Neural-network predictions for known or invented materials (not calculations):

amorphous As63Si29Ti8 oxide; an ML model of a learned potential; volumetric mass density: 3.2 g/cm^3
junction between β-Al₁.₂₅In₀.₂₅Ga₀.₅O₃ and β-(Al₀.₁₂₅Ga₀.₈₇₅)₂O₃ grown on β-In₂O₃(010); an ML model of a dielectric-dependent hybrid with spin–orbit coupling (remark: this method failed a lab check); electron barrier from β-Al₁.₂₅In₀.₂₅Ga₀.₅O₃ into β-Al₀.₂₅Ga₁.₇₅O₃: -0.5 eV
monoclinic manganese molybdate(110) surface [C2/m, no. 12]; ML-r2SCAN+U; ionization potential (IP): 5.8 eV
junction between In₀.₆₂₅Ga₀.₃₇₅As₀.₆₈₇₅P₀.₃₁₂₅ and Hg₀.₁₂₅Zn₀.₈₇₅S₀.₆₈₇₅Se₀.₃₁₂₅ grown on InP(110); ML-HSE06 with spin–orbit coupling (remark: this method failed a lab check); electron barrier from In₀.₆₂₅Ga₀.₃₇₅As₀.₆₈₇₅P₀.₃₁₂₅ into Hg₀.₁₂₅Zn₀.₈₇₅S₀.₆₈₇₅Se₀.₃₁₂₅: 0.1 eV
Ca₄Y₂O (001) [I4/mmm] with a Sn (100) overlayer; ML-r2SCAN+rVV10 (remark: this method failed a lab check); ideal work of separation: 1.8 J/m2
triclinic Ga₈MoO₂₃PaPt₃ [P1̄, no. 2]; ML-HSE06; predicted band gap: 1.9 eV
β-Al0.75Ga1.25O3/β-Al1.25Ga0.75O3 on β-Al0.5In0.25Ga1.25O3(010); an ML model of a dielectric-dependent hybrid with spin–orbit coupling (remark: this method failed a lab check); electron barrier from β-Al₀.₇₅Ga₁.₂₅O₃ into β-Al₁.₂₅Ga₀.₇₅O₃: 0.5 eV
NiAl/Ge (110) metal-semiconductor junction; ML-r²SCAN; energy per unit interface area: 1.2 J/m2